The N_O defect in BeHfO₃ in R3̄c, no. 167 (in the growth limit that most favours this defect) was studied in ML-r2SCAN with HSE06 band edges (remark: further charges may be stable), where its energy of defect formation with the Fermi level at the gap centre equals 1.54 eV.
The Seᵢ defect in Pt₂GeSe₆ in C2/m, no. 12 (in the growth limit that most favours this defect) was studied in ML-r2SCAN+rVV10 with HSE06 band edges (remark: further charges may be stable), where its energy of defect formation with the Fermi level at the gap centre equals 1.59 eV.
The P_S defect in Ag₇AsS₆ in P2₁3, no. 198 (in the growth limit that most favours this defect) was studied in ML-r2SCAN with HSE06 band edges (remark: further charges may be stable), where its energy of defect formation with the Fermi level at the gap centre equals 2.02 eV.
Within ML-r2SCAN+rVV10 with HSE06 band edges, the Naᵢ defect in beta-thallium(I) tellurite (in the growth limit that most favours this defect) (remark: further charges may be stable) is found to have an energy of defect formation with the Fermi level at the gap centre of 0.99 eV.